Task: estimate the ML-r2SCAN with HSE06 band edges result for a S antisite on the P site in CdInPS (R3m) (at the allowed chemical potentials that minimize its formation energy) (remark: further charges may be stable).
Answer: formation energy with the Fermi level at midgap -0.21 eV